Estimates, from a fitted model

Columns: ML-estimated formation enthalpy [eV/atom]; ML-estimated volume per atom V₀ [Å³]
indium sulfide (In4S) is -0.25 26.4
CsF4Y is -3.98 18.49
ICl2 is -0.28 32.7
manganese germanide (Mn11Ge19) is -0.09 14.87
LiRb2BO3 is -2.28 15.60
RbGaCr2O8 is -1.89 15.82
Eu-Sn compound Eu4Sn3 is -0.81 33.0
barium strontium nitride (Ba0.95Sr0.05N2) is -0.60 18.49